Formula	Symmetry	System	Method	Remark	Result
rhombohedral B3GaLi4Se8	R-3m	(Li_B + B_Li) defect complex, charge: 0	ML-r2SCAN	-	formation energy of a close antisite pair 1.2 eV
tetragonal FrNZn	P4/nmm	-	ML-r2SCAN	without LO-TO splitting	highest-frequency Γ mode without LO–TO splitting 573 1/cm
double-layer Ta4Co2PdSe12	-	-	ML-r2SCAN+rVV10	this method failed a lab check	ideal work of separation 0.34 J/m^2
cubic La2O3(110)/Ca2Ge(001) heterostructure	-	-	ML-r2SCAN+rVV10 with HSE06 band edges	-	valence band lineup (La2O3 measured from Ca2Ge) -4.2 eV
crystalline Hf3Pt/a-ZrO2 interface, with 7 interfacial O atoms per nm²	-	-	ML-r2SCAN	a learned potential made the glass	unrelaxed work of separation 4.0 J/m^2
amorphous Al0.58Sr0.42OxNy (N/(N+O) = 0.1)	-	-	ML-r2SCAN with HSE06's shift	a learned potential made the glass; this method failed a lab check	estimated optical band gap (Tauc) 4.3 eV
orthorhombic Lu5O12Y3	I212121	(121)-oriented surface	ML-r2SCAN	-	E_vac − E_VBM 5.1 eV
β-Ga1.75In0.25O3/β-AlGa0.75In0.25O3 interface on a (001) β-Al0.5In0.5GaO3 substrate	-	-	an ML model of a dielectric-dependent hybrid+SOC	this method failed a lab check	conduction band lineup (β-AlIn0.25Ga0.75O3 measured from β-In0.25Ga1.75O3) 0.6 eV
rhombohedral Au4BaMg2Y	R-3m	(10-11)-oriented surface	ML-r2SCAN	-	electron work function 3.2 eV
monoclinic Ag2CdS2Se2Si	C2	-	ML-r2SCAN	-	E_f -0.5 eV per atom
Ta4VRu3	P4/mmm	-	ML-r2SCAN	-	estimated E_gap 0.0 eV
AlGaSb2(001) covered by HfSi2	-	-	ML-r2SCAN	-	energy per unit interface area 0.6 J/m^2